Estimates for ideal, clean interfaces

crystal	theory	remark	work of separation [J/m²]
ZnTe(100) [F-43m]/Zn<sub>2</sub>SnO<sub>4</sub>(001) [Imma] [spinel (100)] interface	ML-estimated r2SCAN+rVV10	-	1.3
Ag(111)–Si<sub>3</sub>N<sub>4</sub>(0001) (β-silicon nitride structure) interface	ML-estimated r2SCAN+rVV10	this method failed its lab check	1.01
Pm-3m FeNi3(100) on P212121 ZnO2H2(101)	ML-estimated r2SCAN+rVV10	this method failed a lab check: work of separation	0.92
Pt<sub>3</sub>Sn(111)–NaCl(001) (rock salt structure) interface	ML-estimated r2SCAN+rVV10	this method failed a lab check: a work of adhesion's change between two substrates	0.39
Ca(111) on Ti-ended Ti2SC(0001) (211 MAX structure)	ML-estimated r2SCAN+rVV10	this method has passed no lab check, and failed one on pairs that react	2.06
FeSi(110) [P2<sub>1</sub>3]/Th<sub>3</sub>P<sub>4</sub>(110) [I-43d] interface	ML-estimated r2SCAN+rVV10	-	2.83
P6/mmm LaZn5(0001) on P63/mmc LiO(0001)	ML-estimated r2SCAN+rVV10	this method failed a lab check: work of separation	1.6
Fe<sub>2</sub>O<sub>3</sub>(01-12) [R-3c]/MgPdF<sub>6</sub>(01-12) [R-3] interface	ML-estimated r2SCAN+rVV10	-	0.88
Co(10-10) [P6<sub>3</sub>/mmc]/WC(11-20) [P-6m2] interface	ML-estimated r2SCAN+rVV10	-	4.48
R-3m LiPb(10-11) on Pm-3m NdZn(100)	ML-estimated r2SCAN+rVV10	-	2.09
PtSb(10-10) [P6<sub>3</sub>/mmc]/AuSn(0001) [P6<sub>3</sub>/mmc] interface	ML-estimated r2SCAN+rVV10	-	1.52
SiC<sub>2</sub>N<sub>4</sub>(100) [Pn-3m]/RuGe(100) [P2<sub>1</sub>3] interface	ML-estimated r2SCAN+rVV10	-	1.61